Values estimated by a neural network for known or invented materials:

crystal & space group & system & theory & remark & result \\
\hline
PdSn$_{4}$ on top of AlSb(001) & - & - & ML-r2SCAN with HSE06 band edges & this method failed a lab check & φ$_{Bp}$ 0.59 eV \\
Ac$_{2}$MgO$_{6}$Si & Cmc2$_{1}$ & rhodium interstitial defect & ML-r2SCAN, against HSE06's band edges & - & deepest defect transition level, from the nearer of the VBM and CBM 2.31 eV \\